amorphous Sb53Ta32Ti15 oxynitride with 21% N; an ML model of a learned potential; mass per unit volume: 5.7 g cm⁻³
Nb8C (niobium carbide) [#136]; ML-DFT (r2SCAN); estimated energy gap: 0.0 eV
MgCrRhS4 (magnesium chromium rhodium sulfide) [#196], neutral rhodium-site vacancy, Rh-rich; ML-DFT (r2SCAN); formation enthalpy: 4.0 eV
Cr4AlC3 [P63/mmc], (11-28) surface; ML-DFT (r2SCAN); electron work function: 4.4 eV
SrZr2O5 (strontium zirconium oxide) [#1], (001) slab, from the bulk band edges; ML-hybrid DFT (HSE06); ionization potential (IP): 6.2 eV
a-As14Sb22Te14Se50 (at.%); ML-r2SCAN+D3 (remark: a learned potential made the glass); formation energy: -0.1 eV atom⁻¹
lithium hexafluorophosphate [#148]; ML-DFT (r2SCAN); compression modulus: 23 GPa
MnZrGe2P2Se9 [#2]; ML-r2SCAN+rVV10; estimated energy gap: 1.0 eV
2L-CrCuAs2S6; ML-r2SCAN+rVV10 (remark: this method failed a lab check); separation work: 0.29 J/m2
Li2HoScTe4 (lithium holmium scandium telluride) [#10]; ML-DFT (r2SCAN) (remark: 4f levels left out); estimated energy gap: 0.9 eV
In3TaO7 (indium tantalum oxide) [#63], (011) slab; ML-DFT (r2SCAN); ionization potential (IP): 6.9 eV
SrY2Te2Se2 [P-31m]; ML-r2SCAN+rVV10; estimated energy gap: 1.6 eV
W(110) on Na2O(111) (antifluorite structure); ML-r2SCAN+rVV10 with HSE06 band edges; n-type barrier height: 2.5 eV
Y2Ca3GeS4 [#8], antisite calcium on the yttrium sublattice, in the growth limit that most favours this defect; ML-r2SCAN+rVV10 with HSE06 band edges (remark: further charges may be stable); defect formation energy at mid-gap: 0.1 eV
GaAuPbTa4Bi [I-4]; ML-DFT-PBEsol; enthalpy of formation: 0.1 eV atom⁻¹
W70Y30 metallic glass (at.%); ML-DFT (r2SCAN) (remark: a learned potential made the glass); formation energy: 0.5 eV atom⁻¹
hexagonal PrBr3(10-10) grown on cubic NaCl(100); ML-r2SCAN+rVV10 with HSE06 band edges (remark: 4f levels left out); valence band lineup (PrBr3 measured from NaCl): 0.1 eV
IrPt14CuSi8 (iridium platinum copper silicide) [#111]; ML-OFR2; estimated energy gap: 0.0 eV
ordered Cd0.2Zn0.8Se [#119], sodium substituting for zinc; ML-r2SCAN with HSE06 band edges (remark: further charges may be stable); trap level Et − Ev (0/1-): 0.1 eV
rhombohedral Sr3P2O8(0001) grown on triclinic Te3SeO8(001); ML-r2SCAN+rVV10 with HSE06 band edges; valence band lineup (Sr3P2O8 measured from Te3SeO8): 0.7 eV
crystalline OsZrC2 deposited on HfO2; ML-DFT (r2SCAN) (remark: a learned potential made the glass; this method failed a lab check); EWF: 4.3 eV
HgTe/GaAs (substrate: GaAs(001)); ML-HSE06 with spin–orbit coupling (remark: this method failed a lab check); conduction band lineup (GaAs measured from HgTe): 0.7 eV
Mg3P6O6N8 [P-3]; ML-DFT (r2SCAN); static dielectric constant ε0: 8
VSbO5 [#15], neutral oxygen-site vacancy, O-rich; ML-DFT (r2SCAN); formation enthalpy: 2.8 eV